These notes report only estimates from a machine-learned model of what the named methods would give, not calculations or measurements. Some random noise has been added.

We report the ML-predicted r2SCAN work of separation for a film of Sn(100) on orthorhombic perovskite-type LaGaO3(120) with 2.7 atoms/nm² of Al at the interface (remark: not checked against measurements) as 0.7 J/m².
In ML-predicted r2SCAN, the best-site segregation energy associated with the Ag_i defect at the VGe2 (CrSi2 type)/Si(111) interface (remark: an idealized interface) is -2.14 eV.
Based on ML-predicted r2SCAN, the relaxed adhesion energy (work per area to split the interface, minimized over which surface keeps the impurity) for Nb(110) on LaOCl(001) (matlockite structure) with B at 8.9 atoms per nm² trapped beneath the film (remark: not checked against measurements) is estimated at 0.1 J/m2.
If ML-predicted r2SCAN+rVV10 is used for a layer of Mo(110) on a substrate of Ti-ended PbTiO3(100) (tetragonal perovskite structure) with S at 0.89 monolayer coverage sandwiched between them (remark: this method failed a lab check: a work of adhesion's change between two substrates), the resulting relaxed separation energy per unit area is 0.5 J/m².
The ML-predicted r2SCAN result for the work of adhesion (energy per area to part the interface into relaxed surfaces, leaving the impurity where the energy is lower) of Na(110) on Ru-ended RuSi(111) (caesium chloride structure) with 1/3 ML of B trapped beneath the film (remark: not checked against measurements) is 1.41 J/m².
With the ML-predicted HSE06 functional, the pair binding energy for Ge with an extra Au atom between lattice sites sitting right next to Ti substituting for Ge (remark: all defects neutral) works out to 1.9 eV.
Q: What is the ML-predicted HSE06 pair binding strength (energy by which the neutral pair lies below its separate neutral constituents) for an interstitial N atom and vanadium occupying one B site side by side in bulk hexagonal BN? A: 4.3 eV.
Using ML-predicted HSE06, we find that the defect binding energy (pair and separate parts all uncharged, positive means bound) for Sb occupying one Ge site with an interstitial Fe atom as its nearest neighbour in SiGe (F-43m) is 0.15 eV.
Result for a pair of adjacent defects in SiGe, ordered as zinc blende (the real alloy is random) comprising one Cd atom in place of a host Si atom and an extra vanadium atom between lattice sites, ML-predicted HSE06 level, defect-pair binding energy (all species neutral, positive for attraction): 1.7 eV.
The entry for the K(110)/TiN(110) (rock salt structure) stack with 6.2e14 F atoms per square centimetre between the layers (remark: this method has passed no lab check, and failed one on pairs that react) records the ML-predicted r2SCAN+rVV10 relaxed film-substrate work of separation as about 1.53 J/m².
The ML-predicted r2SCAN data give the segregation energy (dopant energy at the best interface site minus that inside the semiconductor) for W at an interstitial site at the junction of ZrW2 and Si(111) (remark: an idealized interface) as -2.36 eV.
According to ML-predicted r2SCAN, the interface segregation energy for the W interstitial at an interface site in the PtSn4 (relaxed from COD 1522862)/Si(110) stack (remark: an idealized interface) equals about -1.59 eV.
Question: For Mo(110)/Si-ended CoSi(111) (FeSi structure) with C at a dose of 4.0e14 cm^-2 between film and substrate (remark: not checked against measurements), what is the relaxed separation work (lower of the values for leaving the impurity on the film or on the substrate) in ML-predicted r2SCAN? Answer: 3.7 J/m².
